Predictions of a model fitted to DFT for materials that may not exist (not calculations).

ML-r2SCAN run on Pt4Ca12C12N3O9 (P63/m, no. 176) (remark: without LO-TO splitting) finished: top zone-centre optical mode = 1996 cm⁻¹
ML-HSE06 with spin–orbit coupling run on In0.3125Ga0.6875As/Hg0.5Zn0.5Se on In0.5625Al0.4375P(001) (remark: this method failed a lab check) finished: ΔE_c (Hg0.5Zn0.5Se relative to In0.3125Ga0.6875As) = -0.48 eV